Read every value below as a machine-learned estimate of what the stated method would give, not as a calculation or measurement. Some random noise has been added.

In the ML-HSE06 description of a defect pair of a vanadium substitutional on tungsten and a copper interstitial in 2H-WSe2 (P6_3/mmc, no. 194), the association energy for neutral pair from neutral constituents (positive = bound) is 1.4 eV.
In the case of one vanadium atom in an interstitial position at the junction of GdSi2 and Si(001) (remark: an idealized interface), the interface segregation energy from ML-r2SCAN is -1.6 eV.
According to ML-r2SCAN, the relaxed separation work for the Re(0001)/MoSi2(001) boundary decorated with an amount of zirconium equivalent to 0.45 ML (remark: not checked against measurements) equals 3.1 J/m^2.
At the ML-HSE06 level, the Eb (energy cost of separating the pair) for neutral defects for a defect pair of Si incorporated on the O sublattice and an interstitial H atom (Si_O–H_i) in rutile titanium dioxide is about 1.3 eV.
